Estimated by a model fitted to DFT

[surrogate r2SCAN+rVV10] P-62m Pt2Ge(10-10) on R-3c AlF3(0001) (remark: this method failed a lab check: work of separation): work of separation = 0.4 J/m²
[surrogate r2SCAN+rVV10] Cu(100) deposited on Mg3Sb2(0001) (remark: this method failed a lab check: work of separation): work of separation = 1.6 J/m²
[surrogate r2SCAN+rVV10] Pd(111) deposited on ZrAl3(001): work of separation = 4.9 J/m²
[surrogate r2SCAN+rVV10] Pt2Si(112) deposited on CuGaSe2(101) (remark: this method failed a lab check: work of separation): work of separation = 1.3 J/m²
[surrogate r2SCAN+rVV10] P-6m2 MoP(10-11) on Fddd TiSi2(010): work of separation = 3.4 J/m²
[surrogate r2SCAN+rVV10] IrF3(10-14) deposited on ferroelectric orthorhombic HfO2(110): work of separation = 3.2 J/m²
[surrogate r2SCAN+rVV10] Ti3AlN(100) deposited on hexagonal C(0001): work of separation = 0.9 J/m²
[surrogate r2SCAN+rVV10] Fm-3m Ir(110) on Cmcm FeAl6(100): work of separation = 5.5 J/m²
[surrogate r2SCAN+rVV10] In(110) deposited on ScS(100): work of separation = 0.8 J/m²
[surrogate r2SCAN+rVV10] Fm-3m NdTe(100) on Fd-3m C(110) (remark: this method failed a lab check: work of separation): work of separation = 2.3 J/m²
[surrogate r2SCAN+rVV10] TbMg(110) deposited on CaF2(110) (remark: this method failed a lab check: work of separation): work of separation = 1 J/m²
[surrogate r2SCAN+rVV10] Fm-3m Na2O(110) on Fm-3m SrS(100): work of separation = 0.5 J/m²
[surrogate r2SCAN+rVV10] P213 RhSi(100) on I41/a AgTcO4(101) (remark: this method failed a lab check: work of separation): work of separation = 1.3 J/m²
[surrogate r2SCAN+rVV10] Pm-3m VTc(111) on Pa-3 PdAs2(111): work of separation = 4.2 J/m²
[surrogate r2SCAN+rVV10] P63/mmc Tb(0001) on I4/mmm TaNi2(001): work of separation = 3.9 J/m²
[surrogate r2SCAN+rVV10] Fm-3m ZrN(100) on Fm-3m La(100): work of separation = 2.1 J/m²